{"formula": "LiTl2AlCl6", "sg": "Fm-3m", "xc": "ML-r2SCAN meta-GGA", "incompressibility [GPa]": 30.3}